{"compound": "ZnSn2O5", "space_group": "Cmcm, #63", "system": "Sn(i), growth conditions giving the lowest defect formation energy", "method": "ML-r²SCAN with HSE06 band edges", "remark": "further charges may be stable", "defect formation energy with EF halfway between the VBM and CBM [eV]": -1.65}
{"compound": "Ba2Cd2Si2S9", "space_group": "P1", "system": "Ba on S's site, in the growth that favours it most", "method": "ML-r²SCAN with HSE06 band edges", "remark": "further charges may be stable", "defect formation energy with EF halfway between the VBM and CBM [eV]": 3.25}
{"compound": "Mo15H12F2As4O", "space_group": "P-1, #2", "method": "ML-r²SCAN+rVV10", "estimated E_gap [eV]": 0.05}
{"compound": "Si3H4", "space_group": "P3, #143", "method": "ML-hybrid DFT (HSE06)", "estimated E_gap [eV]": 2.87}